Approximate values from a learned model for real and hypothetical materials (not calculations):

ML-HSE06+SOC run on GaSb/In0.6875Al0.1875Ga0.125As0.75Sb0.25 on Al0.5Ga0.5Sb(001) (remark: this method failed a lab check) finished: conduction-band edge of In0.6875Al0.1875Ga0.125As0.75Sb0.25 above that of GaSb = -0.56 eV
ML-HSE06+SOC run on GaAs/In0.375Al0.5Ga0.125As0.875P0.125 on GaAs(001) (remark: this method failed a lab check) finished: conduction-band edge of In0.375Al0.5Ga0.125As0.875P0.125 above that of GaAs = 0.19 eV
ML-HSE06+SOC run on AlP0.5625As0.4375/GaP0.6875As0.3125 heterostructure grown on GaAs(110) (remark: this method failed a lab check) finished: conduction-band edge of GaAs0.3125P0.6875 above that of AlAs0.4375P0.5625 = 0.24 eV
ML-HSE06+SOC run on In0.4375Ga0.5625As0.1875P0.8125/InP0.8125As0.1875 heterostructure grown on In0.375Al0.625As(001) (remark: this method failed a lab check) finished: conduction-band edge of InAs0.1875P0.8125 above that of In0.4375Ga0.5625As0.1875P0.8125 = -0.23 eV